{"compound": "LiCa2In3Ni5Ag15(100) surface", "space_group": "Fmmm", "method": "ML-DFT-r2SCAN", "E_ads of OOH (r2SCAN) [eV]": 2.48}
{"compound": "PdPtGe2", "space_group": "P21/m", "system": "(100) surface", "method": "an ML model of the study of adsorption in HSE06+D4 (starting from r²SCAN's structures)", "adsorption energy ΔE_H calculated with HSE06+D4 [eV]": -0.31}
{"compound": "EuPdGa3(021) surface", "space_group": "Cmcm", "method": "ML-RPBE", "adsorption energy of atomic hydrogen at the GGA-RPBE level [eV]": -0.10}
{"compound": "Bi2Te3", "space_group": "R-3m", "system": "(0001) surface", "method": "an ML model of the study of adsorption in HSE06 (starting from r²SCAN+rVV10's structures)", "adsorption energy E_ads of H at the HSE06 level [eV]": 1.38}
{"compound": "LiPd5Cu2", "space_group": "I4/mmm", "system": "(213) surface", "method": "an ML model of the study of adsorption in HSE06 (starting from r²SCAN's structures)", "adsorption energy E_ads of H at the HSE06 level [eV]": -0.74}
{"compound": "Sc2Hg2Al(101) surface", "space_group": "I4/mmm", "method": "ML-RPBE", "adsorption energy of atomic nitrogen at the GGA-RPBE level [eV]": -1.59}
{"compound": "CsIn3O5(101) surface", "space_group": "Pnma", "method": "an ML model of the study of adsorption in HSE06 (starting from r²SCAN's structures)", "H2O adsorption energy (HSE06) [eV]": -0.81}
{"compound": "Mg3Pt3Ge4(011) surface", "space_group": "P-1", "method": "an ML model of the study of adsorption in HSE06 (starting from r²SCAN's structures)", "adsorption energy E_ads of H at the HSE06 level [eV]": -0.20}
{"compound": "VPdAu2(11-2) surface", "space_group": "P2_1/m", "method": "ML-RPBE", "adsorption energy of atomic hydrogen at the GGA-RPBE level [eV]": -0.12}
{"compound": "SnRh3N(100) surface", "space_group": "Pm-3m", "method": "an ML model of the study of adsorption in HSE06+D4 (starting from r²SCAN's structures)", "adsorption energy ΔE_O calculated with HSE06+D4 [eV]": 0.94}
{"compound": "PdCu(01-12) surface", "space_group": "R-3m", "method": "ML-RPBE", "adsorption energy of atomic hydrogen at the GGA-RPBE level [eV]": -0.31}
{"compound": "Sc2InSe(10-10) surface", "space_group": "P6_3/mmc", "method": "ML-RPBE", "adsorption energy of atomic nitrogen at the GGA-RPBE level [eV]": -1.13}
{"compound": "PtTe(10-10) surface", "space_group": "P6_3/mmc", "method": "ML-RPBE", "adsorption energy of atomic oxygen at the GGA-RPBE level [eV]": 2.04}
{"compound": "Rh2UO6", "space_group": "P-31m", "system": "(10-11) surface", "method": "an ML model of the study of adsorption in HSE06+D4 (starting from r²SCAN's structures)", "adsorption energy ΔE_F calculated with HSE06+D4 [eV]": -0.24}
{"compound": "Ta5Pt", "space_group": "Cmmm", "system": "(010) surface", "method": "ML-DFT-r2SCAN", "E_ad of N using r²SCAN [eV]": -3.06}
{"compound": "BaSr3Mg2(102) surface", "space_group": "P4mm", "method": "ML-RPBE", "adsorption energy of atomic carbon at the GGA-RPBE level [eV]": 2.73}